rhombohedral FeZn<sub>3</sub>Al<sub>5</sub>Sc<sub>2</sub>(12-32) (R-3m, rhombohedral) was studied in ML-r2SCAN, where its work function equals 4.1 eV.
The (110) surface of ZnSe2O5 (Pbcn) (from the bulk band edges) was studied in ML-r2SCAN, where its ionization potential equals 6.8 eV.